Neural-network predictions for possibly hypothetical materials (not simulated directly)

PdAsSe bilayer
functional: ML-r2SCAN+rVV10
remark: this method failed a lab check
W_sep: 0.461 J/m2

Cs2 Lu1 Nd1 S4 (121) (P2/c)
functional: ML-r2SCAN+rVV10
remark: 4f levels left out
ionisation energy: 4.45 eV

SrNbHfOx glass (Sr:Nb:Hf = 61:34:5)
functional: ML-r2SCAN with HSE06's shift
remark: a learned potential made the glass; this method failed a lab check
estimated optical band gap E_g from the Tauc plot: 4.80 eV

Lu2 Ni1 O4 (P1̄), V_Lu defect
functional: ML-HSE06
remark: further charges may be stable
(1+/0) CTL above the VBM: 0.46 eV

B3 Ba3 Ga1 O9 (C2)
functional: ML-r²SCAN
hole eff. mass: 10.2 mₑ

junction between SrGe₀.₂₅Sn₀.₇₅O₃ and PbTiO₃, coherently strained to (001)-oriented GdScO₃
functional: an ML model of a dielectric-dependent hybrid with spin–orbit coupling
remark: this method failed a lab check
ΔE_c (PbTiO₃ relative to SrSn₀.₇₅Ge₀.₂₅O₃): 0.02 eV

B2 Nd4 O12 Zn3 (Pbcn)
functional: ML-r²SCAN
ε_inf: 4.00

CaCdGe (F-43m)
functional: ML-r2SCAN+rVV10
bulk elastic modulus: 51.4 GPa